A neutral As vacancy in Y<sub>2</sub>ZrAs<sub>2</sub> (Cmcm) (μ_As at the As-rich limit) was studied in ML-r2SCAN, where its formation energy E<sub>f</sub> equals 4.31 eV.

amorphous Si80Nb20 oxynitride with 41% N was studied in ML-r2SCAN+rVV10 (remark: a learned potential made the glass), where its energy of formation from the elements equals -2.07 eV atom⁻¹.

Within ML-PBEsol with spin–orbit coupling, BeCoPt (P2<sub>1</sub>3) is found to have a room-temperature resistivity of 29.6 μΩ cm.

Zr on the Ca site in CaY<sub>4</sub>Mn<sub>3</sub>O<sub>8</sub>F<sub>4</sub> (P-1) was studied in ML-r2SCAN with HSE06 band edges (remark: further charges may be stable), where its donor level (+/0) above E<sub>v</sub> equals 3.48 eV.

SrPd3Hf4O12 (Im-3) was studied in ML-HSE06, where its high-frequency relative permittivity equals 5.14.

a RuB<sub>2</sub>/c-BN(001) Schottky junction was studied in ML-r2SCAN, where its specific interfacial energy equals 4.17 J/m2.

AlIr on amorphous SiO2 was studied in ML-r2SCAN (remark: a learned potential made the glass; this method failed a lab check), where its metal gate effective work function equals 4.14 eV.

Within ML-r2SCAN+rVV10, bilayer Ta2CS2 (remark: this method failed a lab check) is found to have a W<sub>sep</sub> of 0.385 J/m2.

Within ML-r2SCAN+U, Sr<sub>3</sub>CaCoO<sub>6</sub>(10-11) surface (R-3c) (from the bulk band edges) is found to have an E<sub>vac</sub> − E<sub>VBM</sub> of 4.44 eV.

Within ML-r2SCAN with HSE06 band edges, a Nb<sub>3</sub>Sn/ZnO(000-1) Schottky junction (remark: this method failed a lab check) is found to have a Schottky barrier to the conduction band of 0.23 eV.

Within ML-HSE06, CsLuP2O7 (P21/c) is found to have an estimated electronic band gap of 6.91 eV.

Within ML-r2SCAN, amorphous Sn58W20Si17Ga5 oxide (remark: a learned potential made the glass) is found to have a zero-frequency dielectric constant of 11.4.